Estimates for ideal, clean interfaces

cubic VN(100) with a cubic Fe3O4(100) overlayer / ML-estimated r²SCAN+rVV10 / ideal work of separation: 2.88 J m⁻²
C15 NdMg2(111) with a cubic TiC(100) overlayer / ML-estimated r²SCAN+rVV10 / ideal work of separation: 2.22 J m⁻²
trigonal MgBr2(0001) with a rhombohedral NiCl2(0001) overlayer / ML-estimated r²SCAN+rVV10 / ideal work of separation: 0.21 J m⁻²
bcc Na(110) with a hexagonal Ti5Si3(10-11) overlayer / ML-estimated r²SCAN+rVV10 / ideal work of separation: 1.15 J m⁻²
cubic ScPtSb(110) with an orthorhombic La2TiO5(001) overlayer / ML-estimated r²SCAN+rVV10 / ideal work of separation: 1.52 J m⁻²
P6/mmm TiB2(10-12) on Im-3m Cs(100) / ML-estimated r²SCAN+rVV10 / ideal work of separation: 1.21 J m⁻²
palmierite-type Ba3V2O8(0001) with a MAX-phase Zr2InN(0001) overlayer / ML-estimated r²SCAN+rVV10 (remark: this method failed a lab check: work of separation) / ideal work of separation: 0.36 J m⁻²
Sc(0001) on HfSiO4(101) (zircon structure) / ML-estimated r²SCAN+rVV10 (remark: this method failed a lab check: a work of adhesion's change between two substrates) / ideal work of separation: 2.04 J m⁻²
tetragonal Nb3Si2(110) with a tetragonal Ti2N(110) overlayer / ML-estimated r²SCAN+rVV10 / ideal work of separation: 4.65 J m⁻²
rhombohedral BaTiF6(01-12) with a hexagonal V2AlC(0001) overlayer / ML-estimated r²SCAN+rVV10 (remark: this method failed a lab check: work of separation) / ideal work of separation: 1.18 J m⁻²
rhombohedral Bi(0001) with a tetragonal NbP(101) overlayer / ML-estimated r²SCAN+rVV10 / ideal work of separation: 1.06 J m⁻²
cubic TbHg(100) with a cubic TiRu(111) overlayer / ML-estimated r²SCAN+rVV10 / ideal work of separation: 3.76 J m⁻²
Cmcm NiB(110) on P63mc ZnS(10-10) / ML-estimated r²SCAN+rVV10 (remark: this method failed a lab check: work of separation) / ideal work of separation: 1.43 J m⁻²
rhombohedral CdCl2(0001) with a cubic TiW(111) [bcc (111)] overlayer / ML-estimated r²SCAN+rVV10 (remark: this method failed a lab check: work of separation) / ideal work of separation: 1 J m⁻²
tetragonal NbP(101) with a fcc Pd(100) overlayer / ML-estimated r²SCAN+rVV10 / ideal work of separation: 4.09 J m⁻²
trigonal ThCu2P2(0001) with a tetragonal CoSn2(110) overlayer / ML-estimated r²SCAN+rVV10 (remark: this method failed a lab check: work of separation) / ideal work of separation: 1.04 J m⁻²